Machine-learning estimates, not calculations

surrogate r2SCAN+rVV10 predicts that P63/mmc Ru(10-10) on Pnna SnWO4(010) (remark: this method failed a lab check: work of separation) has a separation work of 1.3 J m-2.
surrogate r2SCAN+rVV10 predicts that cubic V₃Si(100) deposited on L21 Co₂FeAl(111) has a separation work of 5 J m-2.